Approximate values from a learned model for known or invented materials (not first-principles results).

[ML-DFT (r2SCAN)] Ti in Pm-3n, dilute Co solute: heat of solution with respect to the pure elemental solute = 0.15 eV
[ML-DFT (r2SCAN)] Zr in No. 194, dilute Ti solute: heat of solution with respect to the pure elemental solute = 0.26 eV